Machine-learning estimates for real and hypothetical materials.

formula	space group	method	shear modulus [GPa]
tetragonal CoIn3	P42/mnm, No. 136	ML-r2SCAN+rVV10	48.2